A fitted model's guesses for materials that may not exist (not calculations).

Formula & Space group & System & Theory & Remark & Result \\
\hline
a-HfO2/crystalline Pd3V interface, with 2 O/nm² at the interface & - & - & ML-r²SCAN & a learned potential made the glass & unrelaxed W_ad 2.63 J/m^2 \\
Pr5Ag2Si2 & Cmce, No. 64 & (100)-oriented surface & ML-r²SCAN & - & specific surface energy 0.85 J/m^2 \\